ML estimates for possibly hypothetical materials.

Ta3Al2 (P4/mbm), neutral Ta vacancy, Ta-rich by ML-r²SCAN → unrelaxed formation energy 3.98 eV
YCoBa3 (Pm-3m), neutral V_Co, Co-rich regime by ML-r²SCAN → unrelaxed formation energy 0.57 eV